CuCo2F6 (R3) / ML-r2SCAN+U / elastic stiffness constant C13: 72 GPa